According to ML-r²SCAN shifted to the HSE06 gap, monoclinic Na$_2$Nb$_2$Te$_3$O$_3$ (Cm, no. 8) has a double refraction for 589 nm light of 1.2. According to ML-DFT (r2SCAN), rhombohedral Mg$_4$Rh$_5$In (R$\bar{3}$m, no. 166) has an interband contribution to ε$_2$ at 2 eV of 14. At the ML-DFT (r2SCAN) level, monoclinic Sc$_3$Nb$_2$ (C2/c, no. 15) shows a visible light transmission (VLT) through a 10 nm film of 21 %. According to ML-DFT (r2SCAN), monoclinic Ba$_2$Mg$_2$ScPt (Pc, no. 7) has a Poisson's ratio σ of 0.31. At the ML-r²SCAN+rVV10 level, orthorhombic C$_5$H$_6$MnN$_8$ (Fdd2, no. 43) shows a K of 15 GPa. According to ML-DFT (r2SCAN), tetragonal Sr$_2$LiAgN (P4/mmm, no. 123) has an ε″(633 nm) of 5. According to ML-DFT (r2SCAN), orthorhombic Th$_3$Sc$_5$Ga$_6$Ag$_3$S$_{24}$ (Imma, no. 74) has a T$_D$ derived from the average phonon frequency of 396 K. At the ML-hybrid DFT (HSE06) level, Sb2GeSe4 (I4/m) shows an estimated band gap in the presence of spin-orbit coupling of 0.5 eV. According to ML-DFT (r2SCAN), orthorhombic Nb$_2$O (Pbcm, no. 57) has a mean interband ε″ (800–2500 nm) of 38. According to ML-DFT (r2SCAN), trigonal Cr$_5$Cu$_3$Pt$_6$Rh$_2$ (P$\bar{3}$1m, no. 162) has a mean interband ε″ (800–2500 nm) of 66. At the ML-r²SCAN and r²SCAN+rVV10 level, monoclinic Y$_2$Po$_3$ (C2/m, no. 12) shows an α$_e$ of 35 Å³ per formula unit. At the ML-DFT (r2SCAN) level, tetragonal HoTi$_2$Zn$_4$ (I4/mmm, no. 139) shows a Young's modulus of 138 GPa. According to ML-DFT (r2SCAN), orthorhombic Fe$_2$PdAg (Pmma, no. 51) has an interband contribution to ε$_2$ at 1 eV of 29. At the ML-DFT (r2SCAN) level, tetragonal Li$_2$RhCu (P4/mmm, no. 123) shows an ε″(633 nm) of 16. According to ML-r²SCAN with HSE06 band edges, ScSe/AlGaN$_2$ (10$\bar{1}$0) (remark: this method failed a lab check) has a p-type Schottky barrier height of 2.7 eV. At the ML-DFT (r2SCAN) level, monoclinic Sr$_3$Ge$_4$P$_6$ (P2$_1$/m, no. 11) (at 300 K) shows a cutoff frequency for 50% of the phonon heat transport of 43 cm-1. According to ML-DFT (r2SCAN), K3La2PuS6 (C2/m) has a r2SCAN band gap without spin-orbit coupling of 1.1 eV. At the ML-r²SCAN+U level, orthorhombic Ba$_4$Mn$_3$O$_7$(BO$_3$) (Amm2, no. 38) shows a zero-point energy of 62 meV per atom. At the ML-DFT (r2SCAN) level, tetragonal Cu$_2$IrAlTe$_4$ (I$\bar{4}$2m, no. 121) shows a stiffness coefficient c$_{13}$ of 61 GPa. According to ML-DFT (r2SCAN), cubic BiBe$_2$O$_4$ (Fd$\bar{3}$m, no. 227) has a largest phonon DOS gap of 16 cm-1. According to ML-r²SCAN+rVV10, cubic BaBi$_3$Te$_4$ (Pm$\bar{3}$m, no. 221) has a volume per atom of 35 Å3/atom. According to ML-r²SCAN, of the electrons alone, at long wavelengths, tetragonal KNaAlGaO$_4$ (I$\bar{4}$2d, no. 122) has a n of 1.65. At the ML-DFT (r2SCAN) level, monoclinic TlC$_3$O$_3$ (C2/m, no. 12) shows a band strength A of the most intense IR absorption of 3204 km/mol. At the ML-r²SCAN+U+rVV10 shifted to the HSE06 gap level, CsCr(NH3)6(ClO4)2Cl2 (R-3) shows a direct-transition absorption onset at α = 10 × 10⁴ cm⁻¹ of 7.4 eV.